Surrogate-model predictions

Formula; Functional; Remark; Result
film of cubic HfC(100) on cubic Na2O(111); ML-predicted r2SCAN+rVV10; this method failed a lab check: work of separation; ideal work of separation (W_sep) 0.6 J m-2
film of cubic Na(110) on trigonal La2O2S(0001); ML-predicted r2SCAN+rVV10; this method failed a lab check: work of separation; ideal work of separation (W_sep) 0.39 J m-2
film of hexagonal ThIr5(11-21) on tetragonal Mo5Si3(110); ML-predicted r2SCAN+rVV10; -; ideal work of separation (W_sep) 4.72 J m-2
film of cubic Al(100) on rhombohedral GaGeTe(0001); ML-predicted r2SCAN+rVV10; this method failed a lab check: work of separation; ideal work of separation (W_sep) 0.26 J m-2
film of orthorhombic BaZnOS(010) on trigonal BaMg2Bi2(10-11); ML-predicted r2SCAN+rVV10; -; ideal work of separation (W_sep) 0.43 J m-2
Pm-3m FeNi3(110) on P42/mnm GeO2(110); ML-predicted r2SCAN+rVV10; this method failed a lab check: work of separation; ideal work of separation (W_sep) 1.53 J m-2
P-43m Cu3NbS4(110) on F-43m ZnSe(110); ML-predicted r2SCAN+rVV10; -; ideal work of separation (W_sep) 0.71 J m-2
film of orthorhombic Pt2Ge3(001) on hexagonal YSF(0001); ML-predicted r2SCAN+rVV10; this method failed a lab check: work of separation; ideal work of separation (W_sep) 0.58 J m-2
film of rhombohedral PdCoO2(01-12) on orthorhombic NiB(010); ML-predicted r2SCAN+rVV10; -; ideal work of separation (W_sep) 1.96 J m-2
AgMg(110) bonded to VB(101); ML-predicted r2SCAN+rVV10; this method has passed no lab check, and failed one on pairs that react; separation work 2.46 J m-2
Pnma Ru2Si(001) on P-4m2 Si3Ge(112) [diamond structure (110)]; ML-predicted r2SCAN+rVV10; this method failed a lab check: work of separation; ideal work of separation (W_sep) 3.83 J m-2
film of cubic Ir2P(111) on hexagonal Nb3S4(10-10); ML-predicted r2SCAN+rVV10; -; ideal work of separation (W_sep) 2.05 J m-2
film of cubic ZrB12(100) on tetragonal Cr5B3(001); ML-predicted r2SCAN+rVV10; -; ideal work of separation (W_sep) 6.19 J m-2
film of cubic SrMg(100) on tetragonal Ca4Sb2O(001); ML-predicted r2SCAN+rVV10; this method failed a lab check: work of separation; ideal work of separation (W_sep) 0.69 J m-2
film of rhombohedral NaNO3(0001) on rhombohedral Ba3As2O8(0001); ML-predicted r2SCAN+rVV10; -; ideal work of separation (W_sep) 0.3 J m-2
film of cubic ZrW2(100) on cubic TiPtGe(100); ML-predicted r2SCAN+rVV10; this method failed a lab check: work of separation; ideal work of separation (W_sep) 4.35 J m-2